Calculated results with some random noise added

According to approximate HSE06, N substituting for O next to N in place of one O atom in HfO2 (Pca21) has a transition level for +2/+1 relative to the VBM of 2.32 eV.
According to approximate HSE06, the N_O-P_Si pair in alpha-quartz SiO2 (remark: the host may rearrange around N_O–P_Si(-2)) has a 0/-2 ionization level above the VBM of 6.95 eV.
At the approximate HSE06 level, the Sc_Al-V_N complex in wurtzite AlN shows a location of ε(-1/-2) above the valence band edge of 4.6 eV.
According to approximate HSE06, the 1NN complex of one Si atom in place of a host Al atom with Ge at a site normally held by Al in α-Al2O3 has a 0/-2 charge-state transition energy above the VBM of 6.38 eV.
According to approximate HSE06, Be on Si's site next to Be on Si's site in 4H-SiC (P63mc) (remark: Be_Si–Be_Si(-4) may not be converged; Be_Si–Be_Si can rearrange into a lower defect) has a (-3/-4) level measured from the valence band maximum of 2.36 eV.
According to approximate HSE06, the first-neighbour pair formed by one N atom in place of a host O atom and W on the In sublattice in bixbyite In2O3 (remark: the host may rearrange around N_O–W_In(+5); N_O–W_In(+5) may not be converged) has a E(+5/+4) − E_VBM of 0.06 eV.
According to approximate HSE06, one H atom in an interstitial position as a nearest neighbour of Al on the C sublattice in C (Fd-3m) has a -1/-2 thermodynamic level (from VBM) of 4.59 eV.
According to approximate HSE06, substitutional N on the O sublattice paired with N replacing an O atom in beta-Ga2O3 has a thermodynamic +2/0 level above the valence band of 1.61 eV.
At the approximate HSE06 level, N vacancy in β-Si3N4 shows a position of the +3/+1 level above the VBM of 0.29 eV.
At the approximate HSE06 level, La on Hf's site next to a vacancy of O in HfZrO4 (Pc) (an ordered alloy) shows a transition level above valence band (-1/-2) of 5.33 eV.